Estimates, from a fitted model

# ML-estimated dielectric constant
Ca2TbNb0.5Ta0.5Pr0.018O6.04: 26.3
Sr2CuGe2O7: 8.8
Mn2AsFeO6: 15.6
Cs2Cr2O7: 6.5
CsRb2NaGeO4: 8.8
Sr4LaB3O10: 11.2
SrAu2Cl8: 5.1
Ba2NiGe2O7: 9.0
C2/c PrSc3O6: 20.2
ZnZr2(PO5)2: 10.5
CaHg2PdO5: 15.9
K0.97Cs0.03Br: 4.79
Ba2YbNbCe0.0153La0.0027O6.036: 34.5
Li5CoO4: 9.0
Gd2Bi2Sn3O12: 25.0
Sr2ZnPb2O7: 17.7
SrY2C3O10: 9.2
B5CoGdO10: 8.4
HfTa3O6: 14.5
Sr0.3Ba1.7CuGe2O7: 9.2
Na15Re3Si2O22: 9.5
AgAsO2: 11.6
R-3c Si2Ge3O7: 7.8
Cd0.85Cu0.15Se2O5: 9.2